1. Ru2As (space group Amm2): ML-r²SCAN shear modulus 96 GPa
2. KPb12ClO19 (space group No. 71): ML-HSE06 predicted band gap 2.16 eV